monoclinic Sr15Zn6Sb4As2S12(100) surface (C2/m) by ML-r²SCAN+rVV10 => E_vac − E_VBM 3.5 eV
MgCd3O4 (P-43m), Cl on O's site by ML-hybrid DFT (HSE06) (remark: further charges may be stable) => ε(+/0) − Ev 1.8 eV